ML-r2SCAN+rVV10 gives amorphous B<sub>50</sub>Ni<sub>26</sub>Si<sub>16</sub>O<sub>8</sub> (2.024 g/cm3) (remark: a learned potential made the glass) a Young's modulus of elasticity of 137 GPa.
ML-r2SCAN predicts that Hf3Ag16BiTe4 [P4/mmm] has a shear modulus of 18.7 GPa.